Machine-learning estimates, not calculations

estimated r2SCAN+rVV10 gives YGa2(0001) covered by HoHg(100) a W_sep of 2.82 J/m². estimated r2SCAN+rVV10 gives I-42d CdSnAs2(110) on F-43m TiNiSn(110) a W_sep of 2.43 J/m². estimated r2SCAN+rVV10 predicts that RhSi(100) covered by TaB2(10-11) has a W_sep of 2.82 J/m². estimated r2SCAN+rVV10 gives CeO2(111) covered by ZrIr3(100) (remark: this method failed a lab check: work of separation) a W_sep of 2.25 J/m². estimated r2SCAN+rVV10 predicts that InTaO4(010) covered by ZrSi(001) (remark: this method failed a lab check: work of separation) has a W_sep of 1.85 J/m². estimated r2SCAN+rVV10 predicts that LaAsTe(001) covered by SrZn2As2(10-11) has a W_sep of 0.84 J/m². estimated r2SCAN+rVV10 gives Pnnm CuSe2(001) on Pnma YCuS2(100) (remark: this method failed a lab check: work of separation) a W_sep of 0.88 J/m². estimated r2SCAN+rVV10 predicts that I4/mcm Ta2Ni(110) on Im-3m Cr(110) has a W_sep of 4.3 J/m². estimated r2SCAN+rVV10 gives Sc(0001) on B-ended ReB2(0001) (rhenium diboride structure) (remark: this method has passed no lab check, and failed one on pairs that react) a W_sep of 5.13 J/m². estimated r2SCAN+rVV10 gives CaF2(110) covered by LaRh(010) (remark: this method failed a lab check: work of separation) a W_sep of 0.96 J/m². estimated r2SCAN+rVV10 predicts that cubic CsPbBr3(110) covered by Ca2Ga2O5(010) has a W_sep of 0.77 J/m². estimated r2SCAN+rVV10 gives the Os(0001)–Si-terminated caesium chloride-type RuSi(111) interface (remark: this method has passed no lab check, and failed one on pairs that react) a W_sep of 4.46 J/m². estimated r2SCAN+rVV10 gives Li2S(110) covered by ZrTe3(001) (remark: this method failed a lab check: work of separation) a W_sep of 0.35 J/m². estimated r2SCAN+rVV10 gives Mg3Sb2(0001) covered by GeSe(100) a W_sep of 0.63 J/m². estimated r2SCAN+rVV10 predicts that LaRh2(110) covered by Au(111) has a W_sep of 3.01 J/m². estimated r2SCAN+rVV10 gives NdPt2(110) covered by RuO2(100) a W_sep of 3.43 J/m². estimated r2SCAN+rVV10 predicts that YPt2(110) covered by VRh3(110) has a W_sep of 4.71 J/m². estimated r2SCAN+rVV10 gives hexagonal BN(0001) covered by TaN(10-10) [P-62m] (remark: this method failed a lab check: work of separation) a W_sep of 0.77 J/m². estimated r2SCAN+rVV10 gives MgCl2(0001) covered by Cu3Au(100) (remark: this method failed a lab check: work of separation) a W_sep of 0.28 J/m². estimated r2SCAN+rVV10 gives K2PtCl4(201) covered by PtS(101) a W_sep of 0.49 J/m². estimated r2SCAN+rVV10 gives Sr3BiN(110) covered by NiAl(110) (remark: this method failed a lab check: work of separation) a W_sep of 1.01 J/m². estimated r2SCAN+rVV10 predicts that the Al(001)–FeB-type HfSi(111) interface (remark: this method has passed no lab check, and failed one on pairs that react) has a W_sep of 2.44 J/m². estimated r2SCAN+rVV10 gives Im-3m Fe(110) on C2/c Cu6Sn5(100) a W_sep of 2.79 J/m². estimated r2SCAN+rVV10 predicts that the Cr(110)–zircon-type HfSiO4(100) interface (remark: this method failed a lab check: a work of adhesion's change between two substrates) has a W_sep of 1.3 J/m². estimated r2SCAN+rVV10 gives P63/mmc Ti2InN(0001) on P21/c Pd7Se2(10-1) a W_sep of 4.65 J/m². estimated r2SCAN+rVV10 gives NaYS2(10-14) covered by Pt2Si3(10-10) (remark: this method failed a lab check: work of separation) a W_sep of 0.8 J/m². estimated r2SCAN+rVV10 gives the Al(111)–Al-terminated 211 MAX-type Ti2AlC(0001) interface (remark: this method has passed no lab check, and failed one on pairs that react) a W_sep of 2.07 J/m². estimated r2SCAN+rVV10 predicts that PdTe(10-10) covered by Sb2Te(0001) has a W_sep of 0.37 J/m². estimated r2SCAN+rVV10 predicts that PtSe2(0001) covered by ZrB2(0001) has a W_sep of 2.53 J/m². estimated r2SCAN+rVV10 gives UO2F2(0001) covered by Ti5Si3(0001) (remark: this method failed a lab check: work of separation) a W_sep of 2.27 J/m². estimated r2SCAN+rVV10 predicts that NaMgF3(001) covered by MgSc2S4(110) has a W_sep of 0.74 J/m². estimated r2SCAN+rVV10 gives Fm-3m Ni(110) on Fm-3m ZrO2(111) (remark: this method failed a lab check: work of separation) a W_sep of 1.55 J/m².